Estimated by a model fitted to DFT

wurtzite BeO, pair made of a C-on-Be substitution and a Zr-on-Be substitution (C_Be–Zr_Be); estimated HSE06 hybrid DFT (remark: shallow levels aren't counted); trap level Et − Ev (3-/4-): 8.73 eV
cuprite Cu2O, pair made of a C-on-Cu substitution and a C-on-Cu substitution (C_Cu–C_Cu); ML-estimated HSE06 hybrid DFT (remark: shallow levels aren't counted); trap level Et − Ev (2+/0): 0.7 eV
2H-MoS2 (P63/mmc), pair made of a Mg-on-Mo substitution and a vacancy on the S sublattice (Mg_Mo–V_S); surrogate HSE06 hybrid DFT (remark: shallow levels aren't counted); trap level Et − Ev (-/2-): 0.93 eV
sinoite (Si2N2O), pair made of antisite O on the N sublattice and a Co interstitial (O_N–Co_i); estimated HSE06 hybrid DFT (remark: shallow levels aren't counted); trap level Et − Ev (2+/0): 2.88 eV
monoclinic HfO2 (P21/c), pair made of a P-on-Hf substitution and a vacancy on the O sublattice (P_Hf–V_O); ML-predicted HSE06 hybrid DFT (remark: shallow levels aren't counted); trap level Et − Ev (3-/4-): 5.35 eV
HfZrO4 (Pc), pair made of a Li interstitial and a native O interstitial (Li_i–O_i), modeled as an ordered alloy; surrogate HSE06 hybrid DFT (remark: shallow levels aren't counted); trap level Et − Ev (2+/+): 0.63 eV
wurtzite GaN (P63mc), pair made of a Hf-on-Ga substitution and a H interstitial (Hf_Ga–H_i); estimated HSE06 hybrid DFT (remark: shallow levels aren't counted); trap level Et − Ev (2+/0): 2.1 eV
wurtzite AlN, pair made of a Mn-on-Al substitution and a Sn-on-Al substitution (Mn_Al–Sn_Al); ML-predicted HSE06 hybrid DFT (remark: shallow levels aren't counted); trap level Et − Ev (+/0): 1.78 eV
β-Ga2O3, pair made of a Zn-on-Ga substitution and a native O interstitial (Zn_Ga–O_i); ML-HSE06 hybrid DFT (remark: shallow levels aren't counted); trap level Et − Ev (+/0): 0.8 eV
α-Al2O3 (R-3c), pair made of a Ca-on-Al substitution and a Cd-on-Al substitution (Ca_Al–Cd_Al); ML-predicted HSE06 hybrid DFT (remark: shallow levels aren't counted); trap level Et − Ev (0/-): 1.17 eV
α-quartz SiO2 (P3221), pair made of a Sc-on-Si substitution and a vacancy on the Si sublattice (Sc_Si–V_Si); ML-estimated HSE06 hybrid DFT (remark: shallow levels aren't counted); trap level Et − Ev (0/-): 2.13 eV
diamond cubic Si (Fd-3m), pair made of the vacancy and a vanadium interstitial; estimated HSE06 hybrid DFT (remark: shallow levels aren't counted); trap level Et − Ev (+/0): 0.35 eV